Task: estimate the ML-DFT-r2SCAN result for CrIr<sub>2</sub>Zn<sub>2</sub> in I4/mmm.
Answer: E<sub>form</sub> -0.25 eV atom⁻¹